At the ML-DFT-HSE06 level, the point defect C_{P} in ZnCdGe2P4 (I-4, No. 82) (remark: further charges may be stable) shows a transition level above valence band (0/-1) of 0.03 eV. At the ML-DFT-HSE06 level, Si on As's site in MgGa2SnAs4 (I-42m) (remark: further charges may be stable) shows a transition level above valence band (0/-1) of 0.24 eV. According to ML-DFT-HSE06, the point defect C_{P} in InCdPS (R3m, No. 160) (remark: further charges may be stable) has a transition level above valence band (0/-1) of 0.08 eV. According to ML-r2SCAN with HSE06 band edges, the point defect Hf_{Tb} in zircon-type terbium phosphate (remark: further charges may be stable; 4f levels left out) has a transition level above valence band (0/-1) of 7.60 eV. At the ML-DD-RSH-CAM level, P vacancy in BeGeP2 (I-42d) (remark: further charges may be stable) shows a transition level above valence band (0/-1) of 1.15 eV. At the ML-r2SCAN+rVV10 with HSE06 band edges level, N on S's site in CsDyS4 (P4/nbm) (remark: further charges may be stable; 4f levels left out) shows a transition level above valence band (0/-1) of 0.64 eV. According to ML-r2SCAN with HSE06 band edges, Se vacancy in Ga2Se3 (Imm2) (remark: further charges may be stable) has a transition level above valence band (0/-1) of 1.37 eV. At the ML-DD-RSH-CAM level, the point defect Y_{In} in ordered In0.5Al0.5Sb (I-42d, No. 122) (remark: further charges may be stable) shows a transition level above valence band (0/-1) of 1.52 eV. According to ML-r2SCAN+rVV10 with HSE06 band edges, the point defect Pb_{Bi} in Bi4Cu3La3 (I-43d, No. 220) (remark: further charges may be stable) has a transition level above valence band (0/-1) of 0.00 eV. According to ML-r2SCAN with HSE06 band edges, the point defect Ti_{Nb} in yttrium niobate (YNbO4) (C2/c, No. 15) (remark: further charges may be stable) has a transition level above valence band (0/-1) of 1.03 eV. At the ML-r2SCAN with HSE06 band edges level, the point defect Ni_{Li} in BeLiN (P2_1/c, No. 14) (remark: further charges may be stable) shows a transition level above valence band (0/-1) of 3.38 eV. According to ML-r2SCAN with HSE06 band edges, the point defect Si_{N} in Sr2OCN2 (R-3m, No. 166) (remark: further charges may be stable) has a transition level above valence band (0/-1) of 2.55 eV. According to ML-r2SCAN with HSE06 band edges, the point defect O_{Bi} in bismuth selenide (Bi2Se3) (C2/m, No. 12) (remark: further charges may be stable) has a transition level above valence band (0/-1) of 0.39 eV. According to ML-r2SCAN with HSE06 band edges, Ni on Th's site in Th3O4Te2 (I4/mmm) (remark: further charges may be stable) has a transition level above valence band (0/-1) of 0.00 eV. At the ML-r2SCAN+rVV10 with HSE06 band edges level, the point defect Nb_{Mo} in molybdenum dioxide (MoO2) (R3m, No. 160) (remark: further charges may be stable) shows a transition level above valence band (0/-1) of 0.21 eV. At the ML-DFT-HSE06 level, the point defect C_{Se} in ordered ZnTe0.5Se0.5 (R3m, No. 160) (remark: further charges may be stable) shows a transition level above valence band (0/-1) of 0.24 eV. At the ML-r2SCAN with HSE06 band edges level, the point defect B_{Si} in silicon nitride (Si3N4) (P6_3/m, No. 176) (remark: further charges may be stable) shows a transition level above valence band (0/-1) of 0.89 eV. According to ML-DD-RSH-CAM, the point defect Va_{O} in ZnPbO2 (P6_3mc, No. 186) (remark: further charges may be stable) has a transition level above valence band (0/-1) of 3.54 eV. According to ML-r2SCAN with HSE06 band edges, substitutional dysprosium on the silver site in Na2AgSb (Cmcm, no. 63) (remark: further charges may be stable; 4f levels left out) has a transition level above valence band (0/-1) of 1.19 eV. According to ML-r2SCAN with HSE06 band edges, Si on N's site in MgB9N (R-3m) (remark: further charges may be stable) has a transition level above valence band (0/-1) of 2.08 eV. According to ML-DD-RSH-CAM, Ca on Na's site in K4Na12In4GeTe12 (I23) (remark: further charges may be stable) has a transition level above valence band (0/-1) of 2.39 eV. At the ML-DFT-HSE06 level, the point defect F_{i} in WTaCsO5F2 (P1, No. 1) (remark: further charges may be stable) shows a transition level above valence band (0/-1) of 1.63 eV. According to ML-r2SCAN with HSE06 band edges, the point defect C_{O} in Cu3SiO4 (Cccm, No. 66) (remark: further charges may be stable) has a transition level above valence band (0/-1) of 1.31 eV. According to ML-r2SCAN+rVV10 with HSE06 band edges, the point defect Mn_{Te} in Mn3TeS2 (Ibam, No. 72) (remark: further charges may be stable) has a transition level above valence band (0/-1) of 1.51 eV.